Surrogate-model predictions

## P6_3/mmc Pt2Si3(10-10)/C2/m HgCdO2(11-1)
ML-predicted r²SCAN+rVV10 results
remark: this method failed a lab check: work of separation
ideal work of separation: 1.72 J/m^2

## Cmcm NiB(010)/I-42d MgGeP2(100)
ML-predicted r²SCAN+rVV10 results
remark: this method failed a lab check: work of separation
ideal work of separation: 1.75 J/m^2

## R-3c Al2O3(0001) on F-43m InSb(111)A
ML-predicted r²SCAN+rVV10 results
ideal work of separation: 0.88 J/m^2

## Al(111) on a TiO2-terminated BaTiO3(001) (cubic perovskite type) substrate
ML-predicted r²SCAN+rVV10 results
remark: this method failed a lab check: a work of adhesion's change between two substrates
ideal work of separation: 1.49 J/m^2

## Fm-3m TaN(100) on Fm-3m NdS(100)
ML-predicted r²SCAN+rVV10 results
ideal work of separation: 1.25 J/m^2

## P6_222 NbGe2(10-10)/P6/mmm NbAu2(10-11)
ML-predicted r²SCAN+rVV10 results
ideal work of separation: 2.94 J/m^2

## Fm-3m LaH2(110)/Pnma SrSnO3(001)
ML-predicted r²SCAN+rVV10 results
remark: this method failed a lab check: work of separation
ideal work of separation: 2.36 J/m^2

## Pm-3m NdZn(111)/Fm-3m KF(100)
ML-predicted r²SCAN+rVV10 results
remark: this method failed a lab check: work of separation
ideal work of separation: 0.56 J/m^2

## Fm-3m Au(111)/Pnma Cr3C(001)
ML-predicted r²SCAN+rVV10 results
ideal work of separation: 3.83 J/m^2

## P-3m1 MgBe2N2(0001)/Cmcm InI(010)
ML-predicted r²SCAN+rVV10 results
ideal work of separation: 0.3 J/m^2

## Cmcm SnSe(010)/Fm-3m HfO2(111)
ML-predicted r²SCAN+rVV10 results
ideal work of separation: 0.43 J/m^2

## Pnma ThS2(011)/P4_2/mnm MnF2(100)
ML-predicted r²SCAN+rVV10 results
ideal work of separation: 0.95 J/m^2

## Pm-3m Ni3Si(110)/Pm-3m MgPd(100)
ML-predicted r²SCAN+rVV10 results
ideal work of separation: 3.52 J/m^2

## NiAl(110) on a V2C(110) (ζ-Fe2N type) substrate
ML-predicted r²SCAN+rVV10 results
remark: this method has passed no lab check, and failed one on pairs that react
ideal work of separation: 3.59 J/m^2

## Fm-3m Co(100)/P6_3/mmc AuSn(10-10)
ML-predicted r²SCAN+rVV10 results
ideal work of separation: 2.49 J/m^2

## Cmcm YGe3(010) on Pm-3m TlBr(110)
ML-predicted r²SCAN+rVV10 results
remark: this method failed a lab check: work of separation
ideal work of separation: 1.13 J/m^2

## P-4m2 AlInAs2(100) [zincblende (110)]/I4/mcm SrS2(001)
ML-predicted r²SCAN+rVV10 results
ideal work of separation: 1.44 J/m^2

## Im-3m W(110)/P2_12_12_1 GeF2(101)
ML-predicted r²SCAN+rVV10 results
remark: this method failed a lab check: work of separation
ideal work of separation: 1.26 J/m^2

## Pbca PdS2(001)/Fddd BaAu2P4(001)
ML-predicted r²SCAN+rVV10 results
ideal work of separation: 0.45 J/m^2

## I41/a SrZnF4(001) on Pm-3m LaAlO3(110)
ML-predicted r²SCAN+rVV10 results
ideal work of separation: 1.64 J/m^2

## Pm-3m YbHg(110) on Fd-3m YPt2(111)
ML-predicted r²SCAN+rVV10 results
ideal work of separation: 2.76 J/m^2

## P6_3/mmc Zr3Al3C5(0001)/P6_3/mmc Mo2GaC(10-10)
ML-predicted r²SCAN+rVV10 results
ideal work of separation: 2.04 J/m^2

## Pm-3n W(110)/P-3m1 PtTe2(0001)
ML-predicted r²SCAN+rVV10 results
ideal work of separation: 2.24 J/m^2

## P63/mmc Os(10-10) on P4/mmm TiAlN2(110) [rock salt (100)]
ML-predicted r²SCAN+rVV10 results
ideal work of separation: 3.09 J/m^2

## TiN(001) on ZrC(110) (rock salt structure)
ML-predicted r²SCAN+rVV10 results
remark: this method has passed no lab check, and failed one on pairs that react
ideal work of separation: 2.58 J/m^2

## F-43m GaP(110)/Ia-3 Y2O3(110)
ML-predicted r²SCAN+rVV10 results
ideal work of separation: 1.52 J/m^2

## Im-3m K(100)/R-3m CaGa2As2(10-14)
ML-predicted r²SCAN+rVV10 results
remark: this method failed a lab check: work of separation
ideal work of separation: 0.59 J/m^2

## Pbcn FeAl3Si2(001)/Fd-3m HfW2(100)
ML-predicted r²SCAN+rVV10 results
ideal work of separation: 4.75 J/m^2

## P-42_1m BaSe3(001)/Fm-3m MgS(100)
ML-predicted r²SCAN+rVV10 results
ideal work of separation: 0.26 J/m^2

## P6_3/mmc AuSn(10-10)/P4/mbm Nb3B2(110)
ML-predicted r²SCAN+rVV10 results
ideal work of separation: 3.06 J/m^2

## C2/m TiO(20-1)/C2/m ZnV2O6(10-1)
ML-predicted r²SCAN+rVV10 results
remark: this method failed a lab check: work of separation
ideal work of separation: 2.56 J/m^2

## Im-3m W(110) on Pnnm Pd2B(101)
ML-predicted r²SCAN+rVV10 results
ideal work of separation: 4.37 J/m^2